Crystal & Functional & Remark & n-type Schottky barrier [eV] \\
\hline
YGa$_2$/InGaAs$_2$ (110) & ML-r2SCAN with HSE06 band edges & this method failed a lab check & -0.20 \\
NbPtSi on 6H-SiC(000-1) & ML-r2SCAN with HSE06 band edges & this method failed a lab check & 0.90 \\
PtSb/gallium nitride (000$\bar{1}$) & ML-r2SCAN with HSE06 band edges & this method failed a lab check & 1.81 \\
HfNi$_2$Si$_2$/AlGaAs$_2$ (001) & ML-r2SCAN with HSE06 band edges & this method failed a lab check & 0.99 \\